Estimated by a model fitted to DFT

When the Mg_Si–F_i complex in zircon-type HfSiO4 is calculated with estimated HSE06, the binding energy (Mg_Si^{+} + F_i^{+} → (Mg_Si–F_i)^{2+}, isolated defects minus complex) is 1.23 eV.
We ran ML-estimated HSE06 on the Cu_i–Li_i complex in cubic Y2O3 (remark: shallow levels aren't counted) and found that its (3+/2+) triple donor level above the valence band is 1.78 eV.
When Ag on Si's site next to F on Si's site in diamond cubic Si (Fd-3m) is calculated with ML-estimated HSE06 (remark: shallow levels aren't counted), the (0/−) acceptor level below the conduction band is 0.22 eV.
We ran ML-predicted HSE06 on Ge on C's site next to Sc on C's site in C (Fd-3m) (remark: shallow levels aren't counted) and found that its (+/0) donor level above the valence band is 2.7 eV.
When Be on W's site next to Li on W's site in 2H-WS2 (P63/mmc) is calculated with ML-estimated HSE06, the binding energy (Be_W^{0} + Li_W^{-} → (Be_W–Li_W)^{-}, isolated defects minus complex) is 1.45 eV.
When the N_i–Na_i complex in HfO2 (Pca21) is calculated with surrogate HSE06 (remark: shallow levels aren't counted), the (3+/2+) triple donor level below the conduction band is 4.35 eV.
We ran surrogate HSE06 on Br on O's site next to Ca on In's site in bixbyite In2O3 (Ia-3) and found that its binding energy (neutral pair from neutral constituents, isolated defects minus complex) is 2.61 eV.
We ran surrogate HSE06 on Se on N's site next to a vacancy of N in wurtzite GaN (P63mc) and found that its binding energy (neutral pair from neutral constituents, isolated defects minus complex) is 1.23 eV.